Surrogate-model predictions

Fm-3m Na2Te(110) on P2/c YTaO4(001) by ML-predicted r²SCAN+rVV10 -> work of separation W$_{sep}$ 0.68 J/m^2
ScPt$_{3}$(100) on a PtSb(10$\bar{1}$0) substrate by ML-predicted r²SCAN+rVV10 -> work of separation W$_{sep}$ 2.49 J/m^2
Hf$_{3}$Te$_{2}$(001) on a NbPd$_{3}$(001) substrate by ML-predicted r²SCAN+rVV10 -> work of separation W$_{sep}$ 1.48 J/m^2
Ag(111) on Sc-ended ScB2(11−21) (aluminium diboride structure) by ML-predicted r²SCAN+rVV10 (remark: this method has passed no lab check, and failed one on pairs that react) -> work of separation W$_{sep}$ 1.75 J/m^2
Be(10$\bar{1}$1) on a Tc(0001) substrate by ML-predicted r²SCAN+rVV10 -> work of separation W$_{sep}$ 4.53 J/m^2
Pm-3m CoGa(110) on P-3m1 Ni2In3(01-11) by ML-predicted r²SCAN+rVV10 -> work of separation W$_{sep}$ 2.33 J/m^2
R-3m Bi(01-12) on I4/mmm Li2CN2(101) by ML-predicted r²SCAN+rVV10 (remark: this method failed a lab check: work of separation) -> work of separation W$_{sep}$ 0.24 J/m^2
GaSb(100) on a Cu$_{2}$CdSnTe$_{4}$(001) substrate by ML-predicted r²SCAN+rVV10 -> work of separation W$_{sep}$ 1.24 J/m^2
Nb$_{2}$Se(100) on a Ta(110) substrate by ML-predicted r²SCAN+rVV10 -> work of separation W$_{sep}$ 3.44 J/m^2
Cd(10$\bar{1}$1) on a bcc W(100) substrate by ML-predicted r²SCAN+rVV10 -> work of separation W$_{sep}$ 3.03 J/m^2
YSi(111) on a Pt(110) substrate by ML-predicted r²SCAN+rVV10 -> work of separation W$_{sep}$ 4.42 J/m^2
Ag$_{2}$F(10$\bar{1}$0) on a La$_{4}$Ti$_{3}$O$_{12}$(01$\bar{1}$2) substrate by ML-predicted r²SCAN+rVV10 (remark: this method failed a lab check: work of separation) -> work of separation W$_{sep}$ 1.37 J/m^2
I4/mmm Ba3In2O6(001) on Pnma MoO3(100) by ML-predicted r²SCAN+rVV10 -> work of separation W$_{sep}$ 0.36 J/m^2
K-ended KMgF$_{3}$(001) with a Ca(001) overlayer by ML-predicted r²SCAN+rVV10 (remark: this method failed a lab check: a work of adhesion's change between two substrates) -> work of separation W$_{sep}$ 0.22 J/m^2
RuAl(110) on a BeTe(110) substrate by ML-predicted r²SCAN+rVV10 (remark: this method failed a lab check: work of separation) -> work of separation W$_{sep}$ 1.58 J/m^2
ZrTe$_{3}$(001) on an AlAsO$_{4}$(01$\bar{1}$2) substrate by ML-predicted r²SCAN+rVV10 (remark: this method failed a lab check: work of separation) -> work of separation W$_{sep}$ 0.45 J/m^2